Neural-network predictions for materials that may not exist (not first-principles results):

We ran ML-HSE06 with spin–orbit coupling on a Si₁₋ₓGeₓ (x = 0.9375)/Si₁₋ₓGeₓ (x = 0.375) heterostructure on a (110) Si₀.₇₅Ge₀.₂₅ substrate (remark: this method failed a lab check) and found that its conduction band lineup (Si₀.₆₂₅Ge₀.₃₇₅ measured from Si₀.₀₆₂₅Ge₀.₉₃₇₅) is -0.1 eV.
When Zn0.5Mg0.5S0.375Se0.625/GaAs0.625Sb0.375 on GaAs(001) is calculated with ML-HSE06 with spin–orbit coupling (remark: this method failed a lab check), the conduction band lineup (GaAs₀.₆₂₅Sb₀.₃₇₅ measured from Zn₀.₅Mg₀.₅S₀.₃₇₅Se₀.₆₂₅) is -0.2 eV.
We ran ML-HSE06 with spin–orbit coupling on a Si/Si₁₋ₓGeₓ (x = 0.21875) heterostructure on a (110) Si₀.₇₅Ge₀.₂₅ substrate (remark: this method failed a lab check) and found that its conduction band lineup (Si₀.₇₈₁₂₅Ge₀.₂₁₈₇₅ measured from Si) is 0.1 eV.
We ran ML-HSE06 with spin–orbit coupling on an In₀.₂₅Ga₀.₇₅As₀.₇₅Sb₀.₂₅/AlP₁₋ₓSbₓ (x = 0.75) heterostructure on a (001) GaSb substrate (remark: this method failed a lab check) and found that its conduction band lineup (AlP₀.₂₅Sb₀.₇₅ measured from In₀.₂₅Ga₀.₇₅As₀.₇₅Sb₀.₂₅) is 0.8 eV.
We ran ML-HSE06 with spin–orbit coupling on a MgS₁₋ₓTeₓ (x = 0.6875)/InAs₁₋ₓSbₓ (x = 0.125) heterostructure on a (001) GaSb substrate (remark: this method failed a lab check) and found that its conduction band lineup (InAs₀.₈₇₅Sb₀.₁₂₅ measured from MgS₀.₃₁₂₅Te₀.₆₈₇₅) is -1.6 eV.
We ran ML-HSE06 with spin–orbit coupling on an InₓGa₁₋ₓSb (x = 0.0625)/InAs₁₋ₓPₓ (x = 0.8125) heterostructure on a (001) In₀.₂₅Al₀.₇₅Sb substrate (remark: this method failed a lab check) and found that its conduction band lineup (InAs₀.₁₈₇₅P₀.₈₁₂₅ measured from In₀.₀₆₂₅Ga₀.₉₃₇₅Sb) is -0.4 eV.
When an Al₀.₁₈₇₅Ga₀.₈₁₂₅As₀.₈₁₂₅Sb₀.₁₈₇₅/AlₓGa₁₋ₓAs (x = 0.0625) heterostructure on a (001) AlP₀.₆₂₅Sb₀.₃₇₅ substrate is calculated with ML-HSE06 with spin–orbit coupling (remark: this method failed a lab check), the conduction band lineup (Al₀.₀₆₂₅Ga₀.₉₃₇₅As measured from Al₀.₁₈₇₅Ga₀.₈₁₂₅As₀.₈₁₂₅Sb₀.₁₈₇₅) is -0.1 eV.
We ran ML-HSE06 with spin–orbit coupling on GaAs0.3125Sb0.6875/ZnTe on CdSe(001) (remark: this method failed a lab check) and found that its conduction band lineup (ZnTe measured from GaAs₀.₃₁₂₅Sb₀.₆₈₇₅) is 0.9 eV.
We ran ML-HSE06 with spin–orbit coupling on a GaAs₁₋ₓSbₓ (x = 0.4375)/AlAs₁₋ₓSbₓ (x = 0.5625) heterostructure on a (001) In₀.₆₈₇₅Al₀.₃₁₂₅P substrate (remark: this method failed a lab check) and found that its conduction band lineup (AlAs₀.₄₃₇₅Sb₀.₅₆₂₅ measured from GaAs₀.₅₆₂₅Sb₀.₄₃₇₅) is 0.1 eV.
When GaP0.5Sb0.5/GaAs on AlP(001) is calculated with ML-HSE06 with spin–orbit coupling (remark: this method failed a lab check), the conduction band lineup (GaAs measured from GaP₀.₅Sb₀.₅) is 0.1 eV.
When an AlₓGa₁₋ₓSb (x = 0.1875)/AlₓGa₁₋ₓSb (x = 0.0625) heterostructure on a (001) Zn₀.₃₇₅Cd₀.₆₂₅Se substrate is calculated with ML-HSE06 with spin–orbit coupling (remark: this method failed a lab check), the conduction band lineup (Al₀.₀₆₂₅Ga₀.₉₃₇₅Sb measured from Al₀.₁₈₇₅Ga₀.₈₁₂₅Sb) is -0.1 eV.
When a HgₓZn₁₋ₓS (x = 0.5625)/InP heterostructure on a (001) GaAs substrate is calculated with ML-HSE06 with spin–orbit coupling (remark: this method failed a lab check), the conduction band lineup (InP measured from Hg₀.₅₆₂₅Zn₀.₄₃₇₅S) is 0.6 eV.
When an InₓGa₁₋ₓAs (x = 0.0625)/AlAs₁₋ₓSbₓ (x = 0.875) heterostructure on a (001) AlAs substrate is calculated with ML-HSE06 with spin–orbit coupling (remark: this method failed a lab check), the conduction band lineup (AlAs₀.₁₂₅Sb₀.₈₇₅ measured from In₀.₀₆₂₅Ga₀.₉₃₇₅As) is 0.1 eV.
We ran ML-HSE06 with spin–orbit coupling on a Si₁₋ₓGeₓ (x = 0.90625)/ZnSe heterostructure on a (110) ZnSe substrate (remark: this method failed a lab check) and found that its conduction band lineup (ZnSe measured from Si₀.₀₉₃₇₅Ge₀.₉₀₆₂₅) is 0.1 eV.
When an InₓAl₁₋ₓP (x = 0.625)/Al₀.₂₅Ga₀.₇₅P₀.₆₈₇₅Sb₀.₃₁₂₅ heterostructure on a (001) GaAs₀.₈₇₅Sb₀.₁₂₅ substrate is calculated with ML-HSE06 with spin–orbit coupling (remark: this method failed a lab check), the conduction band lineup (Al₀.₂₅Ga₀.₇₅P₀.₆₈₇₅Sb₀.₃₁₂₅ measured from In₀.₆₂₅Al₀.₃₇₅P) is -0.1 eV.
We ran ML-HSE06 with spin–orbit coupling on an AlSb/InₓAl₁₋ₓSb (x = 0.0625) heterostructure on a (110) InP₀.₅Sb₀.₅ substrate (remark: this method failed a lab check) and found that its conduction band lineup (In₀.₀₆₂₅Al₀.₉₃₇₅Sb measured from AlSb) is 0.0 eV.